Within ML-DFT-r2SCAN, SrCa2Al6C6 (Imm2) is found to have an energy separation between the two highest valence bands of 0.10 eV.